Crystal & Space group & Case & Theory & Migration barrier [eV] \\
\hline
W5As4 & I4/m & W migration by the vacancy mechanism, path: the easiest & ML-r2SCAN on a learned potential's paths & 3.5 \\
Mn$_{16}$S$_7$ & No. 217 & S hopping between interstitial positions, path: the easiest & ML-r2SCAN on a learned potential's paths & 0.9 \\
Nb$_2$AlSc & No. 174 & migration of the Al vacancy, path: the easiest & ML-r2SCAN on a learned potential's paths & 1.2 \\
NiHfO$_3$ & No. 148 & Ni hopping between interstitial positions, ion charge: 2, path: the easiest & ML-r2SCAN+U on a learned potential's paths & 2.3 \\
Ba$_3$Lu$_4$O$_9$ & No. 146 & migration of the Lu vacancy, ion charge: 2, path: the easiest & ML-HSE06 on a learned potential's paths & 2.4 \\
SrAgSnTe$_3$ & No. 11 & migration of the Te vacancy, path: the easiest & ML-r2SCAN+rVV10 on a learned potential's paths & 0.7 \\
LuBi$_2$B$_3$O$_9$ & No. 2 & migration of the O vacancy, ion charge: -2, path: the easiest & ML-r2SCAN on a learned potential's paths & 0.7 \\
Ba$_5$CaO$_6$ & No. 12 & migration of the Ba vacancy, ion charge: 2, path: the easiest & ML-HSE06 on a learned potential's paths & 1.2 \\
Eu2SiSe4 & P21/m & Eu migration by the vacancy mechanism, charge: 2, path: the easiest & ML-r2SCAN on a learned potential's paths & 1.1 \\
Mg$_3$CuO$_4$ & No. 8 & migration of the Mg vacancy, ion charge: 2, path: the easiest & ML-r2SCAN on a learned potential's paths & 0.9 \\
sodium thioantimonate & No. 114 & Sb hopping between interstitial positions, ion charge: 1, path: the easiest & ML-r2SCAN on a learned potential's paths & 0.4 \\
AgMgGaSe3 & Cm & Ag migration by the vacancy mechanism, charge: 1, path: the easiest & ML-HSE06 on a learned potential's paths & 0.6 \\
disodium cyanamide & No. 205 & migration of the Na vacancy, ion charge: 2, path: the easiest & ML-r2SCAN on a learned potential's paths & 0.5 \\
SrSc$_2$TiS$_6$ & No. 12 & migration of the Sc vacancy, ion charge: 2, path: the easiest & ML-HSE06 on a learned potential's paths & 1.2 \\
MgSn$_2$O$_5$ & No. 63 & Mg hopping between interstitial positions, ion charge: 2, path: the easiest & ML-r2SCAN on a learned potential's paths & 1.3 \\
YSbO4 & P2/c & O migration by the vacancy mechanism, charge: -2, path: the easiest & ML-HSE06 on a learned potential's paths & 0.8 \\
PaScNp2La2S12 & P-1, No. 2 & Pa vacancy migration, ion charge: 2, path: the easiest & ML-r2SCAN on a learned potential's paths & 2.0 \\
zinc sulfide & No. 129 & migration of the Zn vacancy, ion charge: 2, path: the easiest & ML-HSE06 on a learned potential's paths & 0.8 \\
zinc nitride & No. 195 & Zn hopping between interstitial positions, ion charge: 2, path: the easiest & ML-r2SCAN on a learned potential's paths & 0.4 \\
TiPt$_3$ & No. 225 & migration of the Pt vacancy, path: the easiest & ML-r2SCAN on a learned potential's paths & 1.5 \\
Cs4Ta3NbO12 & R3 & Cs migration by the vacancy mechanism, charge: 1, path: the easiest & ML-HSE06 on a learned potential's paths & 0.8 \\
ZrB & Pnma & B migration by the vacancy mechanism, path: the easiest & ML-r2SCAN on a learned potential's paths & 2.0 \\
CoGe$_2$S$_4$ & No. 5 & Co hopping between interstitial positions, ion charge: 1, path: the easiest & ML-HSE06 on a learned potential's paths & 0.9 \\
germanium selenide & No. 62 & migration of the Ge vacancy, ion charge: 2, path: the easiest & ML-HSE06 on a learned potential's paths & 0.9 \\
Y$_4$Mg$_8$Zn$_3$Cu & No. 166 & migration of the Zn vacancy, path: the easiest & ML-r2SCAN on a learned potential's paths & 1.3 \\
pyrochlore Gd$_2$Mn$_2$O$_7$ & - & migration of the Gd vacancy, ion charge: 3, path: the easiest & ML-r2SCAN+U on a learned potential's paths & 3.1 \\
Sr$_2$CaMoO$_6$ & No. 14 & migration of the O vacancy, ion charge: -2, path: the easiest & ML-r2SCAN+rVV10 on a learned potential's paths & 0.9 \\
Ba$_5$P$_3$F & No. 140 & Ba hopping between interstitial positions, ion charge: 2, path: the easiest & ML-HSE06 on a learned potential's paths & 0.2 \\
Pb3SiTe4 & Pm-3m & Te migration by the vacancy mechanism, charge: -2, path: the easiest & ML-r2SCAN+rVV10 on a learned potential's paths & 1.1 \\
Y$_5$GeS$_4$ & No. 87 & S hopping between interstitial positions, path: the easiest & ML-r2SCAN on a learned potential's paths & 0.8 \\
Hf2Sc2O7 & Fd-3m & Sc migration by the interstitial mechanism, charge: 3, path: the easiest & ML-r2SCAN+U on a learned potential's paths & 1.5 \\
LiSc$_2$NbN$_4$ & No. 42 & migration of the Nb vacancy, ion charge: 2, path: the easiest & ML-HSE06 on a learned potential's paths & 2.9 \\